compound, space group, system, method, remark, result
Ba2SrZrO5, Pmc21, -, ML-hybrid DFT (HSE06), -, estimated E_gap 4.44 eV
(10-10) CaLiSb surface, P63/mmc, from the bulk band edges, ML-r2SCAN+rVV10, -, IP 2.86 eV
FeI6Pt, C2/c, -, ML-hybrid DFT (HSE06), -, estimated E_gap 1.56 eV
GaTi3N4, Pm-3m, -, ML-r2SCAN+rVV10, -, formation energy from the elements -1.44 eV/atom
CuGeLa3Se7, Aem2, iridium incorporated on the selenium sublattice (Ir_{Se}), ML-r2SCAN+rVV10 with HSE06 band edges, further charges may be stable, acceptor ionization energy (0/−) 0.85 eV
C6CaY5, C2/m, -, ML-DFT (r2SCAN), -, bulk modulus B 91 GPa
tetragonal BaTe3(100)/hexagonal PrBr3(11-20) interface, -, -, ML-r2SCAN+rVV10 with HSE06 band edges, 4f levels left out, valence band offset Ev(BaTe3) − Ev(PrBr3) 2.09 eV
(310) Hg3I2Mn4Te6 surface, Cm, -, ML-r2SCAN+rVV10, -, specific surface energy 0.34 J/m²
MgP2Sn, I-42d, -, ML-hybrid DFT (HSE06), -, electronic contribution to the dielectric constant 7.84
Al4Fe4In4Y, P1, -, ML-DFT (r2SCAN), without LO-TO splitting, highest-frequency Γ mode without LO–TO splitting 345 cm⁻¹
HfPd3/AlGaAs2(110) Schottky contact, -, -, ML-DFT (r2SCAN), -, interface energy 1.10 J/m²
Y2CuMnO5, Pmn21, "(001) surface, from the bulk band edges", ML-hybrid DFT (HSE06), -, IP 5.80 eV